Mn$_2$AlCo$_3$S$_8$ in R$\bar{3}$m; ML-r²SCAN and HSE06; ionic permittivity: 1.7
SrCrGe$_2$O$_6$ in C2/c; ML-r²SCAN+U and HSE06; ionic permittivity: 6